Estimates for ideal, clean interfaces

1. I4/mmm Y2BiO2(001) on Pm-3m MgAu(111): ML-predicted r²SCAN+rVV10 work of separation 2.24 J/m²
2. P4/mmm Ca3BN3(110) on P42/mbc SeO2(100): ML-predicted r²SCAN+rVV10 work of separation 1 J/m²
3. rhombohedral diyttrium carbide (10-14) grown on rhombohedral lanthanum aluminate (01-12): ML-predicted r²SCAN+rVV10 (remark: this method failed a lab check: work of separation) work of separation 1.52 J/m²
4. rock-salt neodymium monosulfide (100) grown on cubic niobium-germanium(100): ML-predicted r²SCAN+rVV10 work of separation 1.84 J/m²
5. hexagonal Zr5Al3C(10-10) grown on half-Heusler VFeSb(110): ML-predicted r²SCAN+rVV10 (remark: this method failed a lab check: work of separation) work of separation 3.16 J/m²
6. Cd(0001) on NbC(110) (rock salt structure): ML-predicted r²SCAN+rVV10 (remark: this method has passed no lab check, and failed one on pairs that react) work of separation 2.12 J/m²
7. P4/mmm FePd(001) on I4/mmm In(110): ML-predicted r²SCAN+rVV10 work of separation 2.7 J/m²
8. Im-3m Ta(110) on P213 ZrOS(110): ML-predicted r²SCAN+rVV10 (remark: this method failed a lab check: work of separation) work of separation 2.64 J/m²